# Output of a DFT surrogate (not simulated directly)

ML-r2SCAN with HSE06 band edges predicts that a H interstitial defect (H_i) in CuLiCO3 [No. 14] (remark: further charges may be stable) has a transition level above valence band (+1/0) of 0.70 eV.
ML-r2SCAN+rVV10 gives monolayer MoTe2 on Pt(111) a unrelaxed work of separation of 1.41 J/m².
ML-r²SCAN gives Sc4LaSe6(110) [No. 63] a work function of 3.42 eV.
ML-QSGW predicts that BiSnRb [No. 20] has an estimated band gap of 1.39 eV.